{"compound": "BiAlO3/PbGeO3 on NdGaO3(001)", "method": "an ML model of a dielectric-dependent hybrid + SOC", "remark": "this method failed a lab check", "electron barrier from BiAlO3 into PbGeO3 [eV]": -1.67}
{"compound": "Ca2Al2O5(110) [Ima2] on CuInSe2(101) [I-42d]", "method": "ML-r2SCAN+rVV10 with HSE06 band edges", "hole barrier from Ca2Al2O5 into CuInSe2 [eV]": -1.26}
{"compound": "amorphous Fe80Ta14Ni6", "method": "ML-r2SCAN", "remark": "a learned potential made the glass", "energy of formation from the elements [eV/atom]": 0.12}
{"compound": "rhombohedral InGeCl3", "space_group": "R3c", "system": "In-on-Cl antisite", "method": "ML-DD-RSH-CAM", "remark": "further charges may be stable", "(1+/0) donor level above the valence band [eV]": 2.08}
{"compound": "triclinic C16H11Ga4O3Re", "space_group": "P-1", "method": "ML-r2SCAN+rVV10", "mh* [mₑ]": 13.4}
{"compound": "Sn(101)/monolayer SnO junction", "method": "ML-r2SCAN+rVV10", "unrelaxed interfacial cleavage energy [J m-2]": 0.34}
{"compound": "trigonal Cu2FeTb", "space_group": "P-3m1", "method": "ML-r2SCAN", "formation enthalpy [eV/atom]": -0.05}
{"compound": "monoclinic HgPb2S2I2", "space_group": "C2/m", "method": "ML-r2SCAN+rVV10", "formation enthalpy [eV/atom]": -0.56}